Estimates, from a fitted model

Columns: ML-estimated refractive index n; ML-estimated point of fusion [K]; ML-estimated optical dielectric constant; ML-estimated formation enthalpy [eV per atom]
RbGa₃Br₁₀ | 1.80 478 3.20 -1.2
Ca₂HoSbO₆ | 1.91 2420 3.63 -3.1
CsAlZn0.7Cu0.3O4 [Imma] | 1.72 1315 2.89 -2.1
RbMn₀.₈Cu₀.₂F₃ | 1.49 1115 2.23 -2.9
NLi₄N₃ [Pmna] | 1.89 835 5.4 -0.33
LiBe₁₀P₇ | 3.08 1788 8.6 -0.49
ZnH₄SO₆ | 1.56 638 2.47 -1.4
CuSeO₄ | 1.87 854 3.62 -0.8
Cu₂H₈S₃N₂O₁₂ | 1.64 598 2.73 -1.0
RbCdH₃ | 1.86 589 3.60 -0.13
Mg₂.₈₉Fe₀.₁₁P₂O₈ | 1.54 1582 2.33 -3.0
NaSbCS | 2.41 747 5.3 -0.18
Gd₂Mg₄N₃Cl₅ | 2.02 1401 3.99 -1.9
Fe₁.₀₅Mn₀.₀₁Ge₀.₉₁₂Si₀.₀₄₈H₆O₆ | 1.70 735 2.93 -1.3
Re₂As₄S₁₃ | 3.14 780 8.8 -0.25
CsAlTe₂ | 2.20 1067 4.55 -1.0